Formula; Symmetry; Method; Band strength A of the most intense IR absorption [km/mol]
rhombohedral AlSiTe; #166; ML-r2SCAN+rVV10 and r2SCAN; 321